These calculated values have been blurred a little, so none is exact.

System: In in Ni at 550 K; functional: approximate r2SCAN meta-GGA; grain-boundary segregation free energy ΔG_seg: -0.9 eV.
The association energy for B(Si)⁰ + N(O)⁴⁺ ⇌ (B(Si)-N(O))⁴⁺ (positive = bound) that approximate r2SCAN meta-GGA assigns to B on Si's site next to N on O's site in HfSiO4 (I41/amd) (remark: B_Si–N_O(+4) has rearranged away from the named sites) is 4.01 eV.
Our approximate HSE06 hybrid DFT estimate of the metastable (2−/3−) defect level below the bottom of the conduction band for Mg on Hf's site next to Sc on Hf's site in HfZrO4 (Pc, an ordered alloy) is 4.2 eV.
Note that the approximate r2SCAN meta-GGA E(d = 4.06 Å) − E(nearest pair) for q = -2 (lowest found) for a N dopant on an O site complexed with an Y dopant on a Zr site in zircon-type ZrSiO₄ is -0.3 eV.
The energy barrier for three-dimensional migration that approximate HSE06 hybrid DFT assigns to interstitial In (Inᵢ) diffusion in cuprite dicopper oxide (1+ charge state) is 0.7 eV.
For a Sr dopant on a Hf site complexed with a W dopant on a Hf site in monoclinic hafnium dioxide (P2₁/c), the metastable (1+/0) defect level above the top of the valence band at the approximate HSE06 hybrid DFT level of theory is 1.03 eV.
For W-vacancy-assisted migration of W-site Co in wolfram, approximate r2SCAN meta-GGA gives the monovacancy formation energy as 3.78 eV.
Approximate r2SCAN meta-GGA predicts the E_seg (from bulk Si) for interstitial bromine at the interface of silicon grown on (001)-oriented Si₀.₇₅Ge₀.₂₅ (0.83×10¹⁴/cm²) (remark: the alloy is an ordered stand-in) to be about -0.04 eV.
For Sn for Si in plane 4 (site 1, with 4 Si as neighbours) at a contact of amorphous Pt0.50Si0.50 on Si, sample 3, the approximate HSE06 + spin-orbit coupling dopant segregation energy referenced to the bulk is about 0.49 eV.
At the approximate HSE06 hybrid DFT level, the (1−/3−) defect level above the top of the valence band for an O-site vacancy complexed with a H interstitial defect in bromellite (beryllia) is about 8.02 eV.
Next is a C dopant on a Si site complexed with a P dopant on a Si site in zinc-blende Si₀.₅Ge₀.₅ (atomically ordered alloy) (remark: C_Si–P_Si(+1) can rearrange into a lower defect), where approximate r2SCAN meta-GGA puts the E(d = 5.55 Å) − E(nearest pair) for q = +1 (lowest found) at about -0.04 eV.
[approximate r2SCAN meta-GGA] The E(d = 4.5 Å) − E(nearest pair) for q = +1 (lowest found) for an Al dopant on a Ga site complexed with a C dopant on a Ga site in gallium(III) nitride is about -0.05 eV.
The short answer is that the approximate r2SCAN meta-GGA grain-boundary segregation free energy ΔG_seg for bromine in silver at 650 K is about -0.27 eV.
This section concerns an Al dopant on an In site complexed with a Mg dopant on an In site in bixbyite indium sesquioxide (Ia3̄) (remark: the host may rearrange around Al_In–Mg_In(+1)), whose (1+/0) defect level below the bottom of the conduction band in approximate HSE06 hybrid DFT is 1.7 eV.
